A fitted model's guesses for materials that may not exist:

a CsCl-type MnRh(110) slab was studied in ML-BEEF-vdW, on RPBE's structures, where its H adsorption energy (BEEF-vdW) equals -0.49 eV.